crystal & symmetry & case & functional & remark & result \\
\hline
ordered Sr$_{0.25}$Ca$_{0.75}$HfO$_3$ & Pm & - & ML-r2SCAN meta-GGA & - & electronic permittivity 4.07 \\
Ir(001)–OsB$_2$(210) (ruthenium diboride structure) interface & - & - & ML-r2SCAN+rVV10 & this method failed a lab check & work of separation 4.50 J/m² \\
Sc$_2$Pb$_2$O$_7$ & C2/m & fluorine substitutional on oxygen, in the growth that favours it most & ML-r2SCAN with HSE06 band edges & further charges may be stable & formation energy with Fermi level in mid gap -0.11 eV \\
MoIr5Pt3 & R-3m & - & ML-r2SCAN meta-GGA & - & plasma frequency 6.02 eV \\
Ba$_2$Mg$_4$Zn$_4$Ag$_3$Au$_3$ & I4mm & - & ML-r2SCAN meta-GGA & - & estimated band gap 0.00 eV \\
Ba$_2$MgWO$_6$ & Fm-3m & aluminum substitutional on magnesium & ML-r2SCAN with HSE06 band edges & further charges may be stable & transition level above valence band (+1/0) 3.83 eV \\
BeGe$_2$B$_2$O$_8$ & I4$_1$/acd & (112) surface plane & ML-r2SCAN meta-GGA & - & ionization energy 7.55 eV \\
C$_{10}$H$_{10}$N$_6$ & P-1 & - & ML-r2SCAN+rVV10 & - & hole mass 6.1 m_e \\